Rough figures, taken from calculations and perturbed at random

approximate HSE06 hybrid DFT run on β-gallium sesquioxide (C2/m), Al_{Ga}-V_{O} associate (remark: Al_Ga–v_O(+2) has rearranged away from the named sites) finished: complex binding energy (isolated defects minus complex) for (Al_{Ga}-V_{O})^{2+} formed from Al_{Ga}^{0} + V_{O}^{2+} = 0.11 eV
approximate HSE06 hybrid DFT run on alpha-quartz silicon(IV) oxide, As_{Si}-Ge_{Si} associate finished: complex binding energy (isolated defects minus complex) for Fermi energy at the valence band edge = -0.12 eV
approximate HSE06 hybrid DFT run on monoclinic hafnium zirconate (HfZrO4) (Pc), N_{O}-W_{Hf} associate, an ordered alloy (remark: the host may rearrange around N_O–W_Hf(+7); N_O–W_Hf(+7) may not be converged; N_O–W_Hf(+5) may not be converged; a level of N_O–W_Hf may be missing) finished: charge-state transition level (7+/5+) referenced to the VBM = 0.23 eV
approximate HSE06 hybrid DFT run on wurtzite gallium mononitride (P6_3mc), C_{N}-Sc_{Ga} associate finished: complex binding energy (isolated defects minus complex) for (C_{N}-Sc_{Ga})^{0} formed from C_{N}^{0} + Sc_{Ga}^{0} = 0.5 eV
approximate HSE06 hybrid DFT run on monoclinic ZrO2 (P21/c), Al on Zr's site next to Ga on Zr's site finished: charge-state transition level (0/2−) referenced to the VBM = 1.25 eV
approximate HSE06 hybrid DFT run on monoclinic HfO2 (P21/c), Si on Hf's site next to W on Hf's site (remark: some electrons of Si_Hf–W_Hf(-3) may be the host's own; some electrons of Si_Hf(-2) may be the host's own) finished: complex binding energy (isolated defects minus complex) for (Si_{Hf}-W_{Hf})^{3-} formed from Si_{Hf}^{2-} + W_{Hf}^{1-} = -0.49 eV
approximate HSE06 hybrid DFT run on wurtzite aluminium nitride, Y_{Al}-H_{i} associate finished: complex binding energy (isolated defects minus complex) for neutral defects = 0.35 eV
approximate HSE06 hybrid DFT run on diamond cubic elemental silicon (Fd-3m), H_{i} finished: charge-state transition level (1+/1−) referenced to the VBM = 1.05 eV
approximate HSE06 hybrid DFT run on zinc-blende gallium monoarsenide (F-43m), Cu_{Ga}-Ga_{As} associate (remark: Cu_Ga–Ga_As can rearrange into a lower defect) finished: complex binding energy (isolated defects minus complex) for Fermi energy at mid-gap = 1.13 eV
approximate HSE06 hybrid DFT run on c-boron nitride, Be_{B}-Si_{B} associate finished: complex binding energy (isolated defects minus complex) for (Be_{B}-Si_{B})^{0} formed from Be_{B}^{1-} + Si_{B}^{1+} = 1.12 eV
approximate HSE06 hybrid DFT run on α-aluminum(III) oxide (R-3c), V_{O} finished: charge-state transition level (1+/0) referenced to the VBM = 4.08 eV